Approximate values from a learned model for real and hypothetical materials

When amorphous Al–Zr–Te (23 at.% Al, 21 at.% Zr and 56 at.% Te) is calculated with ML-r2SCAN with HSE06's shift (remark: a learned potential made the glass; this method failed a lab check), the estimated Tauc gap is 1.43 eV. We ran ML-r2SCAN with HSE06's shift on amorphous ZrBLaOx (Zr:B:La = 56:25:19) (remark: a learned potential made the glass; this method failed a lab check) and found that its estimated Tauc gap is 5.31 eV.